# Predictions of a model fitted to DFT for known or invented materials (not simulated directly)

ML-HSE06 run on monoclinic Ga5Si2As5Se4 [C2, No. 5], Cu dopant on a Ga site (remark: further charges may be stable) finished: donor level (+/0) above E_v = 0.01 eV
ML-r2SCAN run on tetragonal Sc6CoBi2 [I4/mmm, No. 139] finished: G-modulus = 40.8 GPa
ML-r²SCAN+rVV10 run on chalcopyrite MgSnSb2(100) surface, from the bulk band edges finished: ionisation energy = 4.90 eV
ML-DD-r²SCANH with spin-orbit coupling run on trigonal SrCu2GeS4 [P3221, No. 154] finished: estimated energy band gap = 2.59 eV
ML-r²SCANh run on triclinic AgIn7As7O28(ClO4) [P1, No. 1] finished: estimated energy band gap = 1.91 eV
ML-r²SCAN+rVV10 run on rhombohedral Nb4MoSe9S [R3m, No. 160] finished: estimated energy band gap = 0.00 eV
ML-r2SCAN run on crystalline Hf3YC4 on amorphous HfO2 (remark: a learned potential made the glass) finished: work of separation W_sep without relaxation = 3.58 J m⁻²
ML-r²SCAN+U, with HSE06's ε∞ run on monoclinic FeInF5 [C2/c, No. 15] finished: ε(0) = 8.0
ML-r2SCAN run on rhombohedral Li6Mg5Si35Rh9 [R-3c, No. 167] (remark: without LO-TO splitting) finished: ω_max(Γ) = 469 cm-1
ML-r²SCAN with hybrid band edges run on ML MoTe2 covered by amorphous Al0.8Si0.2O1.6 (remark: a learned potential made the glass; this method failed a lab check) finished: electron tunneling barrier = 1.60 eV
ML-r²SCAN with HSE06's shift run on glassy As24B48Te9Se19 (at.%) (remark: a learned potential made the glass; this method failed a lab check) finished: estimated Tauc-plot optical bandgap = 1.81 eV
ML-r²SCAN+rVV10 run on monolayer MoS2 on Y(0001) finished: ideal work of separation (unrelaxed) = 2.11 J m⁻²
ML-r²SCAN+rVV10 with HSE06 band edges run on antifluorite K2Te, Sn dopant on a K site, in the growth that favours it most (remark: further charges may be stable) finished: defect formation enthalpy with the Fermi energy at midgap = 0.91 eV
ML-HSE06 with spin–orbit coupling run on junction between Ga0.5625Al0.4375N and Al0.9375In0.0625N on a (0001) ZnO substrate (remark: this method failed a lab check) finished: VBM of the first layer relative to the second layer = 0.25 eV
ML-r2SCAN run on triclinic Cd2(OH)F3·H2O [P1, No. 1] finished: compression modulus = 65 GPa
ML-r2SCAN run on SrAg2PdMo [P3m1] finished: formation energy from the elements = -0.03 eV/atom
ML-r2SCAN run on tetragonal Cr2Ga [I4/mmm, No. 139] finished: G-modulus = 97 GPa
ML-r2SCAN run on orthorhombic La3LuZnIn5Rh [Pmm2, No. 25] finished: estimated energy band gap = 0.00 eV
ML-r2SCAN run on Li4Ba3Fe4 [Immm], (001) surface finished: surface energy γ = 0.40 J m⁻²
ML-r2SCAN run on NaGaS2 [I-42d], temperature: 300 finished: Tr(κ_L)/3 of the isotopically pure material at 300 K (BTE, r2SCAN functional) = 2.19 W m-1 K-1
ML-r²SCAN+rVV10 run on MnSiBi [F-43m] finished: compression modulus = 55 GPa
ML-r²SCAN with HSE06 band edges run on CrB2/diamond(111) interface (remark: this method failed a lab check) finished: n-type Schottky barrier = 4.39 eV
ML-r2SCAN run on triclinic Ba5Mg4Al5SiAg4 [P1, No. 1] finished: bare plasma frequency ω_pl = 2.31 eV
ML-HSE06 with spin–orbit coupling run on junction between InSb0.1875P0.8125 and AlSb0.6875As0.3125 on a (001) InP substrate (remark: this method failed a lab check) finished: CBM of the second layer relative to the first layer = 0.69 eV